Within ML-r2SCAN and r2SCAN+rVV10, triclinic RaSiTe<sub>3</sub> [P-1] is found to have an optical dielectric constant of 7.24.
triclinic As<sub>4</sub>H<sub>8</sub>O<sub>16</sub>Tc [P-1] was studied in ML-r2SCAN+U and HSE06, where its optical dielectric constant equals 2.85.
monoclinic BaBeTe<sub>2</sub> [P2<sub>1</sub>/c] was studied in ML-r²SCAN, where its r2SCAN electronic dielectric constant equals 6.35.
tetragonal O<sub>5</sub>Ra<sub>3</sub>Si [I4/mcm] was studied in ML-r²SCAN, where its r2SCAN electronic dielectric constant equals 3.61.
Within ML-PBEsol+U, BaOsAuO6 [C2/m] is found to have an optical dielectric constant of 7.01.
Within ML-r²SCAN, orthorhombic CaSe<sub>4</sub>Y<sub>2</sub> [Pnma] is found to have a r2SCAN electronic dielectric constant of 6.31.
Within ML-r²SCAN, monoclinic O<sub>9</sub>Si<sub>4</sub>Sr [C2] is found to have a r2SCAN electronic dielectric constant of 2.78.
monoclinic Ba<sub>2</sub>NiO<sub>8</sub>V<sub>2</sub> [P2<sub>1</sub>/c] was studied in ML-HSE, where its optical dielectric constant equals 3.56.
Within ML-HSE, LiTl3F6 [Fm-3m] is found to have an optical dielectric constant of 3.03.
tetragonal AlGaS<sub>4</sub>Zn [I-4] was studied in ML-r²SCAN, where its optical dielectric constant equals 5.05.
orthorhombic O<sub>2</sub>Pt [Pnnm] was studied in ML-HSE, where its optical dielectric constant equals 9.5.
Li2ZnSb2O7 [P42/mnm] was studied in ML-HSE, where its optical dielectric constant equals 3.54.
Within ML-HSE, cubic Li<sub>3</sub>O<sub>4</sub>Ta [I-43m] is found to have an optical dielectric constant of 3.44.
Sb2Ge2O7 [P-1] was studied in ML-r²SCAN, where its r2SCAN electronic dielectric constant equals 3.79.
Within ML-HSE, orthorhombic CHNaN<sub>2</sub> [P2<sub>1</sub>2<sub>1</sub>2<sub>1</sub>] is found to have an optical dielectric constant of 2.45.
Within ML-r2SCAN and r2SCAN+rVV10, monoclinic Cu<sub>2</sub>PH<sub>8</sub>C<sub>11</sub>N<sub>9</sub>O<sub>2</sub> [P2<sub>1</sub>] is found to have an optical dielectric constant of 3.30.
triclinic C<sub>8</sub>H<sub>10</sub>K<sub>2</sub>N<sub>2</sub>Zn [P-1] was studied in ML-HSE, where its optical dielectric constant equals 2.47.
Within ML-r²SCAN, tetragonal Ag<sub>2</sub>MgS<sub>4</sub>Sn [I-42m] is found to have a r2SCAN electronic dielectric constant of 5.91.
Within ML-r2SCAN and r2SCAN+rVV10, hexagonal Ba<sub>3</sub>Bi<sub>2</sub>O<sub>6</sub> [P6<sub>3</sub>/mmc] is found to have an optical dielectric constant of 4.20.
trigonal BaMoO<sub>6</sub>Pa [P-31c] was studied in ML-HSE, where its optical dielectric constant equals 4.11.
Within ML-r2SCAN and r2SCAN+rVV10, BaCaS3 [Cm] is found to have an optical dielectric constant of 4.88.
orthorhombic BaOSZn [Cmcm] was studied in ML-r²SCAN, where its optical dielectric constant equals 4.78.
Within ML-HSE, HgZnS2 [Pna21] is found to have an optical dielectric constant of 6.19.
Within ML-r²SCAN, BeI2 [P3121] is found to have an optical dielectric constant of 3.71.